## Sn$_{2}$SrBr$_{6}$ in P2$_{1}$, monoclinic, T = 300 K
ML-r2SCAN meta-GGA results
Λ$_{median}$ of heat-carrying phonons: 7 nm